ML estimates for real and hypothetical materials (not simulated directly)

[ML-r²SCAN+rVV10] amorphous TiBaAlNbOx (Ti:Ba:Al:Nb = 35:32:25:8) (remark: a learned potential made the glass): elastic modulus (E) = 70 GPa
[ML-DFT-r2SCAN] amorphous Ta–Zr–N (52 at.% Ta, 23 at.% Zr and 25 at.% N) (remark: a learned potential made the glass; the modulus is about 15% above a fully relaxed glass's): elastic modulus (E) = 174 GPa
[ML-DFT-r2SCAN] amorphous Si3B2 (remark: a learned potential made the glass; the modulus is about 15% above a fully relaxed glass's): elastic modulus (E) = 116 GPa
[ML-r²SCAN+rVV10] amorphous Ga–Sb–Te–Se (9 at.% Ga, 46 at.% Sb, 38 at.% Te and 7 at.% Se) (remark: a learned potential made the glass): elastic modulus (E) = 24.7 GPa
[ML-r²SCAN+rVV10] amorphous Si54N38Ca8 oxynitride with 70% N (remark: a learned potential made the glass): elastic modulus (E) = 186 GPa
[ML-r²SCAN+rVV10] amorphous Sn55Mg45 oxide (remark: a learned potential made the glass): elastic modulus (E) = 131 GPa
[ML-r²SCAN+rVV10] amorphous SrMgLaTaOx (Sr:Mg:La:Ta = 47:28:18:7) (remark: a learned potential made the glass): elastic modulus (E) = 71 GPa
[ML-r²SCAN+rVV10] amorphous Ga–Sb–Se–S (11 at.% Ga, 52 at.% Sb, 19 at.% Se and 18 at.% S) (remark: a learned potential made the glass): elastic modulus (E) = 29.9 GPa
[ML-r²SCAN+rVV10] amorphous ZnGeSiSnOx (Zn:Ge:Si:Sn = 64:19:10:7) (remark: a learned potential made the glass): elastic modulus (E) = 88 GPa
[ML-r²SCAN+rVV10] amorphous Bi52Si26Pb22 oxide (remark: a learned potential made the glass): elastic modulus (E) = 42.9 GPa
[ML-r²SCAN+rVV10] amorphous Al83B17 oxide (remark: a learned potential made the glass): elastic modulus (E) = 146 GPa
[ML-r²SCAN+rVV10] amorphous SiYOx (Si:Y = 54:46) (remark: a learned potential made the glass): elastic modulus (E) = 91 GPa
[ML-r²SCAN+rVV10] amorphous SiCaBOx (Si:Ca:B = 65:29:6) (remark: a learned potential made the glass): elastic modulus (E) = 64 GPa
[ML-r²SCAN+rVV10] amorphous Ga–Te–Se (20 at.% Ga, 43 at.% Te and 37 at.% Se) (remark: a learned potential made the glass): elastic modulus (E) = 22.3 GPa
[ML-r²SCAN+rVV10] amorphous Ge–Sb–Se (51 at.% Ge, 27 at.% Sb and 22 at.% Se) (remark: a learned potential made the glass): elastic modulus (E) = 44.1 GPa
[ML-r²SCAN+rVV10] amorphous Si-Y-Al-Nb-O-N (cation ratio Si:Y:Al:Nb = 45:19:19:17, N/(N+O) = 0.44) (remark: a learned potential made the glass): elastic modulus (E) = 139 GPa